Output of a DFT surrogate for known or invented materials (not simulated directly).

- HgxMg1−xTe (x = 0.125)/Hg0.0625Cd0.4375Mg0.5Te heterojunction on a (001) CdTe substrate: ML-HSE06 + SOC (remark: this method failed a lab check) conduction band lineup (Hg0.0625Cd0.4375Mg0.5Te measured from Hg0.125Mg0.875Te) -0.23 eV
- orthorhombic PbIn2O6 [Fddd]: ML-r2SCAN (remark: without LO-TO splitting) maximum zone-center phonon frequency (no LO-TO splitting) 736 cm⁻¹